Machine-learning estimates, not calculations

- cubic Fe (110)/cubic SrSe (100): ML-r²SCAN+rVV10 (remark: this method failed a lab check: work of separation) work of separation 1.04 J/m²
- orthorhombic Cu3Sn (100)/hexagonal InN (10-10): ML-r²SCAN+rVV10 (remark: this method failed a lab check: work of separation) work of separation 1.74 J/m²